Formula & Space group & Theory & Predicted band gap [eV] \\
\hline
BaCaUCoAsO9 & P2_12_12_1, no. 19 & ML-HSE06 & 3.33 \\
Cs4SrSn3Ir12 & Im-3m, no. 229 & ML-HSE06 & 0.00 \\
YTa8Nb4Bi3O36 & P21/m & ML-GW (G₀W₀@r2SCAN) & 4.25 \\
RaLu2CuO5 & Pnma, no. 62 & ML-HSE06 & 3.67 \\